Machine-learning estimates for known or invented materials (not first-principles results).

## a-Be0.8Mg0.2O deposited on Ge
ML-r2SCAN with hybrid band edges results
remark: a learned potential made the glass; this method failed a lab check
electron barrier: 3.7 eV

## Pt(111)/1L GeSe
ML-r2SCAN+rVV10 with HSE06 band edges results
remark: this method failed a lab check
electron barrier: 1.0 eV

## Nb(110)/1L HfS2
ML-r2SCAN+rVV10 with HSE06 band edges results
remark: this method failed a lab check
electron barrier: 0.4 eV

## FeCu4La4EuO13 (110) [No. 83]
ML-DFT-r2SCAN results
work function: 4.2 eV